Machine-learning estimates, not calculations

Within estimated r²SCAN+rVV10, hexagonal aluminum diboride (0001)/vacancy-ordered double perovskite cesium zirconium chloride (110) (remark: this method failed a lab check: work of separation) is found to have a work of separation W$_{sep}$ of 0.2 J m⁻². P4/mmm MnAl(001) on Cmcm YSi(001) was studied in estimated r²SCAN+rVV10, where its work of separation W$_{sep}$ equals 2.6 J m⁻². hexagonal chromium aluminum carbide (0001)/hexagonal nickel antimonide (0001) was studied in estimated r²SCAN+rVV10, where its work of separation W$_{sep}$ equals 4.3 J m⁻². Within estimated r²SCAN+rVV10, cubic yttrium dodecaboride (111)/tetragonal manganese dioxide (101) (remark: this method failed a lab check: work of separation) is found to have a work of separation W$_{sep}$ of 3.5 J m⁻². Within estimated r²SCAN+rVV10, cubic V$_3$Sb (100)/hexagonal rhenium (10$\bar{1}$1) is found to have a work of separation W$_{sep}$ of 5.2 J m⁻². Within estimated r²SCAN+rVV10, anti-ThCr2Si2-type Gd$_2$BiO$_2$ (101)/fluorite-type PtIn$_2$ (111) is found to have a work of separation W$_{sep}$ of 1 J m⁻². Within estimated r²SCAN+rVV10, tetragonal InGaP$_2$ (100) [zincblende (110)]/α-Ge$_3$N$_4$ (10$\bar{1}$0) is found to have a work of separation W$_{sep}$ of 2.1 J m⁻². orthorhombic AlGaN$_2$ (010) [wurtzite (10-10)]/NaCl-type lithium hydride (100) was studied in estimated r²SCAN+rVV10, where its work of separation W$_{sep}$ equals 1.1 J m⁻². fcc platinum (111)/orthorhombic barium chloride (100) was studied in estimated r²SCAN+rVV10 (remark: this method failed a lab check: work of separation), where its work of separation W$_{sep}$ equals 0.7 J m⁻². Within estimated r²SCAN+rVV10, rhombohedral Ti$_8$C$_5$ (01$\bar{1}$5)/tetragonal AlInAs$_2$ (100) [zincblende (110)] (remark: this method failed a lab check: work of separation) is found to have a work of separation W$_{sep}$ of 1.9 J m⁻². Within estimated r²SCAN+rVV10, tetragonal iron platinum (101)/cubic strontium telluride (100) (remark: this method failed a lab check: work of separation) is found to have a work of separation W$_{sep}$ of 1.2 J m⁻². fcc rhodium (110)/L12 ScRh$_3$ (110) was studied in estimated r²SCAN+rVV10, where its work of separation W$_{sep}$ equals 5.6 J m⁻². P6/mmm YbSi2(10-11) on Fm-3m Al(100) was studied in estimated r²SCAN+rVV10, where its work of separation W$_{sep}$ equals 1.5 J m⁻². orthorhombic platinum digermanide (110)/cubic BaNbO$_3$ (100) was studied in estimated r²SCAN+rVV10, where its work of separation W$_{sep}$ equals 1.3 J m⁻². Within estimated r²SCAN+rVV10, hexagonal Ti$_2$AlC (0001)/hexagonal tantalum diboride (10$\bar{1}$2) is found to have a work of separation W$_{sep}$ of 4.3 J m⁻². Within estimated r²SCAN+rVV10, hexagonal tantalum diboride (10$\bar{1}$1)/C15 NdMg$_2$ (110) is found to have a work of separation W$_{sep}$ of 2.6 J m⁻².